Estimated by a model fitted to DFT

monoclinic HfO2 (P21/c), Al on Hf's site next to interstitial Cu by ML-predicted HSE06 hybrid DFT (remark: shallow levels aren't counted) → transition level above valence band (+1/0) 2.87 eV
4H-CSi (P63mc), Bi atom occupying a Si lattice site paired with a Ga atom occupying a Si lattice site (BiSi–GaSi) by ML-predicted HSE06 hybrid DFT (remark: shallow levels aren't counted) → transition level above valence band (0/-2) 2.83 eV